{"compound": "Cs2AgTaTeS3", "space_group": "Cc", "method": "ML-r2SCAN and r2SCAN+rVV10", "electronic permittivity": 4.06}
{"compound": "Rh3In7", "space_group": "Im-3m", "method": "ML-r2SCAN", "plasma frequency [eV]": 3.93}
{"compound": "glassy 25.8Ta2O5–31.4TiO2–22.6GeO2–20.1SiO2 (mol%)", "method": "ML-r2SCAN with HSE06's shift", "remark": "a learned potential made the glass; this method failed a lab check", "estimated Tauc gap [eV]": 4.52}
{"compound": "GaAs/ZnS0.8125Te0.1875, pseudomorphic on ZnSe(001)", "method": "ML-HSE06 + spin-orbit coupling", "remark": "this method failed a lab check", "electron barrier from the first layer into the second [eV]": 0.19}